Approximate values from a learned model for known or invented materials (not simulated directly)

ML-r²SCAN run on YPd₆Sn (space group P4/mmm) finished: absorption of a small sphere in water (700 to 1350 nm) = 3.73 μm²/μm³